Approximate values from a learned model for materials that may not exist.

Q: What does an ML model of a dielectric-dependent hybrid with spin–orbit coupling give for the PbHfO3/KNbO3 interface, coherently strained to (001)-oriented Sr0.5Pb0.5Zr0.75Ti0.25O3 (remark: this method failed a lab check)?
A: The ΔEc (second layer relative to the first layer) is -1.09 eV.

Q: What does an ML model of a dielectric-dependent hybrid with spin–orbit coupling give for the BiSc0.5Lu0.5O3/PbTiO3 interface, coherently strained to (001)-oriented GdGaO3 (remark: this method failed a lab check)?
A: The ΔEc (second layer relative to the first layer) is -1.07 eV.

Q: What does an ML model of a dielectric-dependent hybrid with spin–orbit coupling give for the LaAl0.5Sc0.5O3/BaTiO3 interface, coherently strained to (001)-oriented KTaO3 (remark: this method failed a lab check)?
A: The ΔEc (second layer relative to the first layer) is -2.88 eV.

Q: What does an ML model of a dielectric-dependent hybrid with spin–orbit coupling give for the β-(Al0.625Ga0.375)2O3/β-(In0.125Ga0.875)2O3 interface, coherently strained to (−201)-oriented β-AlIn0.5Ga0.5O3 (remark: this method failed a lab check)?
A: The ΔEc (second layer relative to the first layer) is -1.00 eV.

Q: What does an ML model of a dielectric-dependent hybrid with spin–orbit coupling give for BiInO3/LaAl0.5Sc0.5O3 on SrHf0.25Ti0.75O3(001) (remark: this method failed a lab check)?
A: The ΔEc (second layer relative to the first layer) is 1.89 eV.

Task: estimate the ML model of a dielectric-dependent hybrid with spin–orbit coupling result for β-Al0.75In0.5Ga0.75O3/β-Al0.25Ga1.75O3 on β-Al0.25In0.25Ga1.5O3(010) (remark: this method failed a lab check).
Answer: ΔEc (second layer relative to the first layer) 0.22 eV

Q: What does an ML model of a dielectric-dependent hybrid with spin–orbit coupling give for the β-(Al0.625Ga0.375)2O3/β-Ga2O3 interface, coherently strained to (001)-oriented β-Al0.25Ga1.75O3 (remark: this method failed a lab check)?
A: The ΔEc (second layer relative to the first layer) is -1.14 eV.

Task: estimate the ML model of a dielectric-dependent hybrid with spin–orbit coupling result for the PbTiO3/AgSbO3 interface, coherently strained to (001)-oriented Ba0.5Pb0.5TiO3 (remark: this method failed a lab check).
Answer: ΔEc (second layer relative to the first layer) -1.96 eV